Estimates, from a fitted model

Columns: ML-estimated band gap E_g [eV]; ML-estimated heat of formation [eV/atom]; ML-estimated volume modulus [GPa]
CaEr2ZnO5, 4.78, -3.32, 141
Ag3Bi9Cs4S17, 1.03, -0.54, 37.3
Cu1.27Ag0.73ZnSnSe4, 0.99, -0.46, 56
CsZr0.33W1.67O6, 3.45, -2.45, 68
Ag0.3CuIn2Li0.7Se4, 1.33, -0.66, 46.3
K3InP2 (P-1, No. 2), 1.33, -0.52, 22.3
Mn4As2Br3, 2.16, -0.74, 25.5
Zn0.9Hg0.1S, 2.86, -0.95, 75